# Surrogate-model predictions (not simulated directly)

ML-r2SCAN predicts that amorphous Si₀.₅₅Al₀.₄La₀.₀₅O₀.₉₆₃N₀.₅₄₂ (remark: a learned potential made the glass) has a ΔE_f of -2.31 eV/atom.

ML-r2SCAN+D3 predicts that amorphous Ga₁₂As₇Se₈₁ (remark: a learned potential made the glass) has a ΔE_f of -0.11 eV/atom.

ML-r2SCAN+D3 predicts that amorphous Ga₄Ge₇Si₇₈S₁₁ (remark: a learned potential made the glass) has a ΔE_f of -0.36 eV/atom.

ML-r2SCAN gives amorphous 40.8Al₂O₃·49.3SiO₂·9.9TiO₂ (remark: a learned potential made the glass) a ΔE_f of -3.04 eV/atom.

ML-r2SCAN+D3 predicts that amorphous Si14Se86 (remark: a learned potential made the glass) has a ΔE_f of -0.11 eV/atom.

ML-r2SCAN predicts that amorphous 42.2Ta₂O₅·51.9SiO₂·5.9Y₂O₃ (remark: a learned potential made the glass) has a ΔE_f of -3.00 eV/atom.

ML-r2SCAN predicts that amorphous 56.2Al₂O₃·34.7SiO₂·9.1La₂O₃ (remark: a learned potential made the glass) has a ΔE_f of -3.17 eV/atom.

ML-r2SCAN gives amorphous Si50Sc33La17 oxynitride with 31% N (remark: a learned potential made the glass) a ΔE_f of -2.70 eV/atom.

ML-r2SCAN+D3 gives amorphous Ge₂₈Sb₉S₆₃ (remark: a learned potential made the glass) a ΔE_f of -0.27 eV/atom.

ML-r2SCAN gives amorphous 24.4Y₂O₃·23.7Al₂O₃·26.7TiO₂·25.2SiO₂ (remark: a learned potential made the glass) a ΔE_f of -3.33 eV/atom.

ML-r2SCAN predicts that amorphous 58.4SiO₂·22.1La₂O₃·7.8Ta₂O₅·11.7ZnO (remark: a learned potential made the glass) has a ΔE_f of -3.18 eV/atom.

ML-r2SCAN+D3 gives amorphous Si₃As₂₅S₇₂ (remark: a learned potential made the glass) a ΔE_f of -0.06 eV/atom.

ML-r2SCAN predicts that amorphous Ta34Si28Sr25Ti13 oxynitride with 34% N (remark: a learned potential made the glass) has a ΔE_f of -2.39 eV/atom.

ML-r2SCAN+D3 predicts that amorphous Si₂₅Sb₂₅Te₂₂S₂₈ (remark: a learned potential made the glass) has a ΔE_f of -0.19 eV/atom.

ML-r2SCAN gives amorphous 88Al₂O₃·12Ta₂O₅ (remark: a learned potential made the glass) a ΔE_f of -3.08 eV/atom.

ML-r2SCAN+D3 gives amorphous Si₅As₅₅Sb₇Te₁₂Se₂₁ (remark: a learned potential made the glass) a ΔE_f of 0.04 eV/atom.